Hf2Sc2Zn2Ga2WO15 in Pmm2, orthorhombic
functional: ML-DFT-HSE06
estimated band gap Eg: 3.65 eV

BaHgSiSe4 in Ama2, orthorhombic
functional: ML-DD-r2SCANH with spin-orbit coupling
estimated band gap Eg: 2.84 eV

Cs2KZn2Cl6 in C2/m
functional: ML-DFT-HSE06
estimated band gap Eg: 0.21 eV

Sc16Sb4As3P9 in Pm-3m, cubic
functional: ML-DFT-HSE06
estimated band gap Eg: 0.00 eV

K2MgSiS4 in C2, monoclinic
functional: ML-HSEsol
estimated band gap Eg: 4.38 eV

Sr7ZnTa32O88 in P312
functional: ML-DFT-HSE06
estimated band gap Eg: 5.02 eV

LiCoP3O9 in P212121, orthorhombic
functional: ML-DFT-HSE06
estimated band gap Eg: 5.15 eV

Y2Zn3Sn3 in Pmmm, orthorhombic
functional: ML-DFT-HSE06
estimated band gap Eg: 0.00 eV

ZnNiP2S6 in Cc, monoclinic
functional: ML-DFT-HSE06
estimated band gap Eg: 2.90 eV

Sb17H15ClO2S in P-1
functional: ML-DFT-HSE06
estimated band gap Eg: 0.89 eV

CuSbSe2 in Pnma
functional: ML-DD-r2SCANH with spin-orbit coupling
estimated band gap Eg: 0.97 eV

GeIrO3 in Pm, monoclinic
functional: ML-DFT-HSE06
estimated band gap Eg: 0.05 eV

YTmPa2O8 in I-4m2, tetragonal
functional: ML-G0W0 with spin-orbit coupling
remark: 4f levels left out
estimated band gap Eg: 4.98 eV

GeNbO4F in P4/n, tetragonal
functional: ML-DFT-HSE06
estimated band gap Eg: 5.24 eV

MnGa2MoO6 in C2/c, monoclinic
functional: ML-DFT-HSE06
estimated band gap Eg: 1.88 eV

Mg4CdSe5 in Cmc21, orthorhombic
functional: ML-DFT-HSE06
estimated band gap Eg: 3.20 eV

C22H32N4O4 in C2/m, monoclinic
functional: ML-DFT-HSE06
estimated band gap Eg: 4.57 eV

Rb4UO2(PO4)2 in P42/nmc, tetragonal
functional: ML-DFT-HSE06
estimated band gap Eg: 4.17 eV

MgCd2Ge3N6 in P-1, triclinic
functional: an ML model of an optimally tuned hybrid with spin-orbit coupling
estimated band gap Eg: 2.79 eV

Na2Ca3Cl8 in R-3m
functional: ML-DFT-HSE06
estimated band gap Eg: 6.79 eV

SrPb4Zr2Ti3O15 in Pm, monoclinic
functional: ML-DFT-HSE06
estimated band gap Eg: 3.52 eV

NaBe2InTe4 in I-4, tetragonal
functional: ML-DFT-HSE06
estimated band gap Eg: 2.09 eV

CoVTiS4 in I41md, tetragonal
functional: ML-DFT-HSE06
estimated band gap Eg: 0.37 eV

SrAg2TaS4 in P3121, trigonal
functional: ML-DFT-HSE06
estimated band gap Eg: 0.11 eV

Sc2Si5O13 in R3
functional: ML-DD-r2SCANH with spin-orbit coupling
estimated band gap Eg: 9.18 eV

BaSrAs4S8 in P1, triclinic
functional: ML-GW (G₀W₀@r2SCAN)
estimated band gap Eg: 2.76 eV

La10Fe3Si9 in R3m
functional: ML-DFT-HSE06
estimated band gap Eg: 0.00 eV

Mn3MgCl8 in P21, monoclinic
functional: ML-DFT-HSE06
estimated band gap Eg: 5.12 eV

CdMnWS6 in P-31c, trigonal
functional: ML-DFT-HSE06
estimated band gap Eg: 0.73 eV

SrH2Cl6 in I4mm, tetragonal
functional: ML-DFT-HSE06
estimated band gap Eg: 4.80 eV

MgCdS2 in Pmn21, orthorhombic
functional: ML-DFT-HSE06
estimated band gap Eg: 3.11 eV

BaCl2F8 in I-4
functional: ML-DFT-HSE06
estimated band gap Eg: 5.45 eV